Rough figures, taken from calculations and perturbed at random

When Sb hopping between interstitial positions in cubic In2O3 (No. 206) (bixbyite, q = +5) is calculated with approximate r2SCAN (remark: In r2SCAN a form with the displaced host atom further from the guest, or the host further rearranged, lies up to 1.4 eV below the lowest compact form), the ΔEm for 3D migration is 2.21 eV.
We ran approximate HSE06 on a missing B atom in hexagonal BN (remark: v_B(-3) may not be converged; v_B can rearrange into a lower defect) and found that its ε(3-/2-) − Ev is 4.29 eV.
We ran approximate HSE06 on a Sb substitutional neighboring a Si interstitial in diamond cubic Si and found that its binding energy (positive means attraction) for neutral pair from neutral constituents is 0.68 eV.
We ran approximate HSE06 on migration of the S_O–v_O pair in tetragonal TiSrO3 (No. 140) (tetragonal, q = +2) and found that its ΔEm for 3D migration is 0.97 eV.
We ran approximate HSE06 on Al on the Zr site neighboring Si on the Zr site in baddeleyite (ZrO2) and found that its binding energy (positive means attraction) for neutral pair from neutral constituents is 1.03 eV.
We ran approximate HSE06 on F on the O site neighboring a missing Al atom in alpha-Al2O3 (remark: the host may rearrange around F_O–v_Al(+2); the host may rearrange around F_O–v_Al(+1)) and found that its ε(+/2+) − Ev is 0.38 eV.
We ran approximate r2SCAN on migration of the Ge_Ir–v_Ir pair in cubic Ir (No. 225) (fcc) and found that its ΔEm for 3D migration is 2.26 eV.
We ran approximate HSE06 on Nb on Hf's site next to Zr on Hf's site in monoclinic HfO2 (P21/c) and found that its binding energy (positive means attraction) for Nb_Hf (q = 0) + Zr_Hf (q = 0) → (Nb_Hf–Zr_Hf) (q = 0) is 0.05 eV.
When Si on the Sc site neighboring a missing Sc atom in cubic Sc2O3 (No. 206) is calculated with approximate HSE06 (remark: the host may rearrange around Si_Sc–v_Sc(+3); the host may rearrange around v_Sc(+2); a lower state of v_Sc(+2) may be missing), the binding energy (positive means attraction) for Si_Sc (q = +1) + v_Sc (q = +2) → (Si_Sc–v_Sc) (q = +3) is 0.98 eV.
When Ta on the Sn site neighboring Zn on the Sn site in rutile SnO2 is calculated with approximate HSE06, the binding energy (positive means attraction) for n-type limit, EF = Ec is 1.24 eV.
We ran approximate HSE06 on C on the S site neighboring Ti on the Mo site in 2H-MoS2 and found that its binding energy (positive means attraction) for C_S (q = 0) + Ti_Mo (q = -2) → (C_S–Ti_Mo) (q = -2) is -0.36 eV.
When Pd hopping between interstitial positions in trigonal GeO2 (No. 152) (α-quartz, q = +2) is calculated with approximate HSE06, the migration barrier height along [0 0 1] is 1.09 eV.